Approximate values from a learned model (not simulated directly):

| Crystal | Functional | Remark | ΔEv (Pr2O2S relative to AlAs) [eV] |
|---|---|---|---|
| Pr2O2S(0001) (P-3m1)/AlAs(100) (F-43m) stack | ML-r2SCAN+rVV10 with HSE06 band edges | 4f levels left out | -1.90 |